Estimates for ideal, clean interfaces

We ran estimated r2SCAN+rVV10 on a film of Re(10-10) on Mo2GaC(0001) and found that its work of separation is 5.92 J/m².

We ran estimated r2SCAN+rVV10 on Cmcm BaZnOS(110) on F-43m ScPdSb(110) and found that its work of separation is 1.58 J/m².

When a film of body-centered cubic W(100) on CuAlS2(110) is calculated with estimated r2SCAN+rVV10 (remark: this method failed a lab check: work of separation), the work of separation is 2.75 J/m².

When C2/m ZnV2O6(10-1) on P21/m V2O5(001) is calculated with estimated r2SCAN+rVV10, the work of separation is 0.26 J/m².

We ran estimated r2SCAN+rVV10 on a film of YCu5(10-10) on Ta6S(100) and found that its work of separation is 2.96 J/m².

When a film of TaB2(0001) on LaZn(100) is calculated with estimated r2SCAN+rVV10, the work of separation is 3.69 J/m².

When Pbcn W2C(111) on Immm Na2PtO2(011) is calculated with estimated r2SCAN+rVV10 (remark: this method failed a lab check: work of separation), the work of separation is 1.39 J/m².

We ran estimated r2SCAN+rVV10 on P-3m1 PdTe2(0001) on P63/mcm Hf5Al3N(0001) and found that its work of separation is 2.37 J/m².

We ran estimated r2SCAN+rVV10 on a film of BeS(110) on InGaAs2(100) [zincblende (110)] and found that its work of separation is 0.25 J/m².

We ran estimated r2SCAN+rVV10 on a film of BaMoO4(101) on BaZrO3(110) and found that its work of separation is 0.85 J/m².

We ran estimated r2SCAN+rVV10 on a film of Gd2BiO2(001) on BaWO4(112) (remark: this method failed a lab check: work of separation) and found that its work of separation is 1.79 J/m².

We ran estimated r2SCAN+rVV10 on a film of Cr5B3(101) on K2Te(110) (remark: this method failed a lab check: work of separation) and found that its work of separation is 1.22 J/m².